Neural-network predictions for materials that may not exist:

[an ML model of a dielectric-dependent hybrid + SOC] β-Al1.25In0.5Ga0.25O3/β-Al0.5In0.25Ga1.25O3 on β-Al1.25Ga0.75O3(010) (remark: this method failed a lab check): CBM of the second layer relative to the first layer = -0.12 eV
[an ML model of a dielectric-dependent hybrid + SOC] KNbO3/SrHf0.25Ti0.75O3 grown on SrTiO3(001) (remark: this method failed a lab check): CBM of the second layer relative to the first layer = 0.78 eV
[an ML model of a dielectric-dependent hybrid + SOC] SrSnO3/SrZr0.5Sn0.5O3 grown on PrScO3(001) (remark: this method failed a lab check): CBM of the second layer relative to the first layer = 2.44 eV
[an ML model of a dielectric-dependent hybrid + SOC] YLuO3/BaZr0.5Sn0.5O3 grown on Sr0.5Pb0.5ZrO3(001) (remark: this method failed a lab check): CBM of the second layer relative to the first layer = -0.63 eV
[an ML model of a dielectric-dependent hybrid + SOC] KTaO3/PbHf0.25Sn0.75O3 on SrTiO3(001) (remark: this method failed a lab check): CBM of the second layer relative to the first layer = 0.33 eV
[an ML model of a dielectric-dependent hybrid + SOC] SrSnO3/SrZrO3 on K0.5Ag0.5Ta0.5Nb0.5O3(001) (remark: this method failed a lab check): CBM of the second layer relative to the first layer = 1.63 eV
[an ML model of a dielectric-dependent hybrid + SOC] β-Al0.75In0.25GaO3/β-AlGaO3 grown on β-In0.25Ga1.75O3(010) (remark: this method failed a lab check): CBM of the second layer relative to the first layer = 0.50 eV
[an ML model of a dielectric-dependent hybrid + SOC] β-(Al0.75In0.25)2O3/β-Ga2O3 grown on β-Al0.75Ga1.25O3(001) (remark: this method failed a lab check): CBM of the second layer relative to the first layer = -0.76 eV
[an ML model of a dielectric-dependent hybrid + SOC] β-Al0.75In0.25GaO3/β-(Al0.375Ga0.625)2O3 grown on β-AlGaO3(001) (remark: this method failed a lab check): CBM of the second layer relative to the first layer = 0.29 eV
[an ML model of a dielectric-dependent hybrid + SOC] BiAl0.75Sc0.25O3/NaNb0.5Sb0.5O3 grown on PrScO3(001) (remark: this method failed a lab check): CBM of the second layer relative to the first layer = 0.27 eV
[an ML model of a dielectric-dependent hybrid + SOC] Sr0.5Pb0.5SnO3/BiScO3 on K0.5Ag0.5TaO3(001) (remark: this method failed a lab check): CBM of the second layer relative to the first layer = 0.51 eV
[an ML model of a dielectric-dependent hybrid + SOC] PbSnO3/KTa0.75Nb0.25O3 grown on Ba0.5Sr0.5TiO3(001) (remark: this method failed a lab check): CBM of the second layer relative to the first layer = -0.28 eV
[an ML model of a dielectric-dependent hybrid + SOC] β-Lu2O3/β-Al0.75In0.5Ga0.75O3 grown on β-Ga2O3(001) (remark: this method failed a lab check): CBM of the second layer relative to the first layer = -1.80 eV
[an ML model of a dielectric-dependent hybrid + SOC] AgNbO3/PbSn0.5Ti0.5O3 grown on PbSnO3(001) (remark: this method failed a lab check): CBM of the second layer relative to the first layer = 0.93 eV
[an ML model of a dielectric-dependent hybrid + SOC] NaNbO3/CaZrO3 on SrHfO3(001) (remark: this method failed a lab check): CBM of the second layer relative to the first layer = 2.41 eV
[an ML model of a dielectric-dependent hybrid + SOC] β-AlGaO3/β-Al0.5In0.25Ga1.25O3 grown on β-Al1.5Ga0.5O3(−201) (remark: this method failed a lab check): CBM of the second layer relative to the first layer = -0.71 eV